| formula | space group | functional | ε_2 at 2 eV excluding the intraband (Drude) term |
|---|---|---|---|
| Hf4Zn2PAs | Pm | ML-r²SCAN | 16 |